formula; space group; functional; remark; result
CaRh₂Se₄; Pnma, #62; ML-r2SCAN+rVV10; without LO-TO splitting; highest optical phonon frequency at Γ 273 cm^-1
junction between GaSb and In₀.₃₁₂₅Ga₀.₆₈₇₅As₀.₅₆₂₅P₀.₄₃₇₅, strained to AlSb (001); -; ML-HSE06 with spin–orbit coupling; this method failed a lab check; VBM of the first layer relative to the second layer 0.35 eV